Estimates from a network trained on simulations for possibly hypothetical materials (not simulated directly)

According to ML-r²SCAN, non-crystalline Ga–Ge–Te–Se (36 at.% Ga, 25 at.% Ge, 23 at.% Te and 16 at.% Se) (remark: a learned potential made the glass) has a zero-frequency dielectric constant of 17.
According to ML-r²SCAN, K8Ba4Y4Se11SI3Br in P21/m has a heat of formation of -2.0 eV per atom.
At the ML-r²SCAN level, Cr3Ge on Ga2AsP(110) shows an interface energy E_int of 1.7 J/m2.
At the ML-r²SCAN+rVV10 level, monoclinic Ni3Sn4(100)/cubic LaPd3(100) (remark: this method failed a lab check) shows a W_sep of 3.2 J/m2.